Rough figures, taken from calculations and perturbed at random.

For the bulk-to-site segregation energy of S for Si in plane 4 (site 1, with 1 Ge and 3 Si as neighbours) at a contact of amorphous Ti0.33(Si,Ge)0.67 on Si0.5Ge0.5, sample 4, approximate r2SCAN (VASP, relaxed, force limit: 0.01) yields about -0.21 eV.
For Se for Ge in plane 1 (site 3, with 2 Ti and 3 Ge as neighbours) at a contact of amorphous Ti0.50Ge0.50 on Ge, sample 1, approximate r2SCAN (VASP, relaxed) gives the bulk-to-site segregation energy as about -1.70 eV.
What does approximate r2SCAN (VASP, unrelaxed) give for the bulk-to-site segregation energy of Si0.5Ge0.5 contacted by an amorphous Ti0.50(Si,Ge)0.50 film incorporating phosphorus on silicon site 3 (adjacent to 3 Ti, 1 Ge and 2 Si, sample 17)? about -0.64 eV.
With the approximate r2SCAN (VASP, relaxed, cells: 2) functional, the bulk-to-site segregation energy for Ga for Si in plane 5 (site 2, with 4 Si as neighbours) at a contact of amorphous Ti0.50Si0.50 on Si, sample 1 works out to -0.91 eV.
The bulk-to-site segregation energy obtained with approximate HSE06 (VASP, unrelaxed, k points: 2) for As_Si at the a-Mo0.33Si0.67/Si contact (sample 1, plane 1, site 2, neighbours: 2 Mo, 3 Si) is -0.6 eV.
The bulk-to-site segregation energy for P substituting for Si in plane 3 (site 1, 4 Si neighbors) at the a-Ti0.33Si0.67/Si interface, sample 4, according to approximate r2SCAN (Ansatz, unrelaxed, k points: 4), is about -0.36 eV.
We consider P for Si in plane 1 (site 3, with 4 Ti and 2 Si as neighbours) at a contact of amorphous Ti0.50(Si,Ge)0.50 on Si0.5Ge0.5, sample 6, for which the approximate HSE06 (VASP, unrelaxed, k points: 2) bulk-to-site segregation energy is -1.49 eV.
Within approximate r2SCAN (VASP, relaxed), the bulk-to-site segregation energy for Ga substituting for Si in plane 3 (site 3, 4 Si neighbors) at the a-Ti0.50Si0.50/Si interface, sample 1 comes to -0.8 eV.
The approximate r2SCAN (VASP, relaxed) functional places the bulk-to-site segregation energy for B_Si at the a-Ti0.50(Si,Ge)0.50/Si0.5Ge0.5 contact (sample 18, plane 1, site 1, neighbors: 1 Ti, 1 Ge, 3 Si) at -0.7 eV.
If you need the bulk-to-site segregation energy for B for Si in the film (site 7, with 4 Ti, 2 Ge and 2 Si as neighbours) at a contact of amorphous Ti0.33(Si,Ge)0.67 on Si0.5Ge0.5, sample 4, approximate r2SCAN (VASP, relaxed) gives -0.32 eV.
Question: For In for Si in the film (site 1, with 2 Ge and 2 Si as neighbours) at a contact of amorphous Ti0.33(Si,Ge)0.67 on Si0.5Ge0.5, sample 3, what is the bulk-to-site segregation energy in approximate r2SCAN (VASP, relaxed, spin orbit: False)? Answer: -0.6 eV.
For Sb substituting for Si in plane 3 (site 4, 4 Si neighbors) at the a-Mo0.33Si0.67/Si interface, sample 2, approximate HSE06 + spin-orbit coupling gives the bulk-to-site segregation energy as -1.01 eV.
For Se substituting for Si in plane 1 (site 1, 4 Si neighbors) at the a-Pt0.50Si0.50/Si interface, sample 1, approximate r2SCAN (Ansatz, on VASP's structure, k points: 4) gives the bulk-to-site segregation energy as -1.4 eV.
Entry for the phosphorus impurity on silicon site 4 (atomic plane 1, surrounded by 2 Ti and 3 Ge) in sample 1 of the Si0.5Ge0.5/amorphous Ti0.62(Si,Ge)0.38 junction: approximate HSE06 + spin-orbit coupling bulk-to-site segregation energy = -1.38 eV.
For P_Si in the film at the a-Ti0.50Si0.50/Si interface (sample 8, site 2, neighbors: 2 Ti, 4 Si), we find the approximate r2SCAN (Ansatz, on VASP's structure, k points: 4) bulk-to-site segregation energy to be about -0.53 eV.
With the approximate HSE06 + spin-orbit coupling functional, the bulk-to-site segregation energy for Si0.5Ge0.5 contacted by an amorphous Ti0.50(Si,Ge)0.50 film incorporating phosphorus on silicon site 9 (adjacent to 4 Ti, 1 Ge and 1 Si, sample 6) works out to about -1.37 eV.
